Estimates, from a fitted model

compound | ML-estimated polycrystalline bulk modulus [gigapascals]
Ag2TeO4: 80
Be2TiSiO6: 150
Zr0.25Al0.75Co: 170
Li0.95Rb0.05Ag3Rh2O6: 110
CuSnO3 (copper stannate): 90
KV3O8 (potassium trivanadate) (P21/m, no. 11): 54
MgO3Zr: 160
YSi2Au2: 120